# Properties predicted by machine learning for real and hypothetical materials (not first-principles results)

According to ML-r2SCAN, AgHgMnInTe4 (I-4) has a shear modulus G of 13.3 GPa.
According to ML-HSE06 with spin–orbit coupling, GaSb/In0.1875Ga0.8125As0.4375Sb0.5625 on GaSb(001) (remark: this method failed a lab check) has a conduction-band offset (In0.1875Ga0.8125As0.4375Sb0.5625 minus GaSb) of -0.45 eV.
According to ML-r2SCAN+rVV10 with HSE06 band edges, La(001) on ThO2(110) (fluorite structure) has a Φ_Bn of 1.52 eV.
According to an ML model of a dielectric-dependent hybrid with spin–orbit coupling, the CaZr0.25Hf0.75O3/CaSnO3 interface, strained to Ba0.5Ca0.5Hf0.75Ge0.25O3 (001) (remark: this method failed a lab check) has a valence-band offset (CaZr0.25Hf0.75O3 minus CaSnO3) of 0.33 eV.
According to ML-r2SCAN+rVV10, a TiN(001) coating on HfSiO4(101) (zircon structure) (remark: this method failed a lab check) has an ideal work of separation of 1.28 J m⁻².
According to ML-r2SCAN, a neutral Ge vacancy in Zr3GeO8 (I-42m) (Ge-rich) has a formation energy of 9.84 eV.
According to ML-r2SCAN+U and HSE06, CrGa2Rh3F18 (P-1) has an optical dielectric constant of 2.78.
According to ML-r2SCAN+rVV10, a Fe(110) coating on MoN(10−11) (δ-MoN structure) (remark: this method failed a lab check) has an ideal work of separation of 4.01 J m⁻².
According to ML-r2SCAN, amorphous SiO2/HfO2 with an oxide layer of 50% Ca and 50% Zr (remark: a learned potential made the glass; this method failed a lab check; the HfO2 is largely crystalline) has a threshold voltage shift of -0.494 V.
According to ML-r2SCAN, a neutral O vacancy defect in MgInO2 (P3) (O-rich chemical potentials) has a formation energy of 4.17 eV.
At the ML-r2SCAN+rVV10 with HSE06 band edges level, a Ni(001) coating on AlN(11−20) (wurtzite structure) shows a Φ_Bn of 3.09 eV.
At the ML-r2SCAN+rVV10 level, a Ba(110) coating on RhSi(001) (FeSi structure) (remark: this method failed a lab check) shows an ideal work of separation of 2.12 J m⁻².